Surrogate-model predictions for materials that may not exist:

[ML-DFT (r2SCAN)] NiSi on SiGe (001): specific interfacial energy = 1.4 J m⁻²